Q: What does ML-HSE06 give for a-Se42Si37Ga21 (remark: a learned potential made the glass)?
A: The predicted gap without tail states is 2.19 eV.

Task: estimate the ML-r2SCAN result for the Ga3Sr–amorphous HfO2 interface (remark: a learned potential made the glass; this method failed a lab check).
Answer: effective work function 3.30 eV

Q: What does ML-r2SCAN+rVV10 give for Li14BiC14S2N4Cl [#2]?
A: The hole mass is 1.01 m_e.

Q: What does ML-r2SCAN give for the (10-11) facet of SrV14Ni7P2O24 [#166]?
A: The surface energy is 1.47 J/m².

Q: What does ML-r2SCAN, quasi-harmonic to first order give for CoNiSn6 [C2/m]?
A: The mean linear thermal expansion at 300 K by r2SCAN is 13.6 10⁻⁶/K.

Task: estimate the ML-r2SCAN result for the interface between ErAu2 and β-Ga2O3(-201).
Answer: interface energy -2.31 J/m²

Task: estimate the ML-r2SCAN+rVV10 result for a-In56Se28Ag16 (remark: a learned potential made the glass).
Answer: Young's modulus 41.3 GPa

Q: What does ML-r2SCAN+rVV10 give for Ca4OS3 [#121]?
A: The energy of formation is -2.45 eV per atom.

Task: estimate the ML-r2SCAN+rVV10 result for Zn(0001) on a rock salt-type NaCl(110) substrate (remark: this method failed a lab check).
Answer: work of separation 0.37 J/m²

Q: What does ML-r2SCAN give for the (041) facet of La5In2Si2 [#64]?
A: The surface energy is 0.85 J/m².

Task: estimate the ML-r2SCAN result for In2Ni6Ge3Sb [#38].
Answer: shear modulus 60 GPa

Task: estimate the ML-r2SCAN+rVV10 result for sodium yttrium sulfide (NaYS2) [#166].
Answer: mean electron mass 0.55 electron masses